Crystal	Functional	Remark	Work of interfacial separation [J/m²]
cubic YbHg(110) deposited on rhombohedral LaAlO3(11-20)	ML-r2SCAN+rVV10	this method failed a lab check	1.70
orthorhombic Cu3Al(100) deposited on orthorhombic Ca2Si(011), lattice match 3	ML-r2SCAN+rVV10	this method failed a lab check	1.72
Pm-3n Nb3Au(110) on Pnnm FeAs2(010)	ML-r2SCAN+rVV10	this method failed a lab check	3.63
monoclinic NbTe2(10-1) deposited on hexagonal AlN(11-20)	ML-r2SCAN+rVV10	this method failed a lab check	0.43